formula & symmetry & functional & result \\
\hline
GaMgRhSn3 & R-3m & ML-r²SCAN & ħω_p 4.70 eV \\
N$_{3}$PSrZn & Cc, monoclinic & ML-r²SCAN & r2SCAN-calculated ε$_{inf}$ 4.76 \\